At the ML-r2SCAN+rVV10 level, AgInAlSe4 (I-4) shows a predicted band gap of 0.00 eV.

According to ML-DFT (r2SCAN), a Co2MnGe2(012) slab (Pmma) has a specific surface energy of 1.56 J m⁻².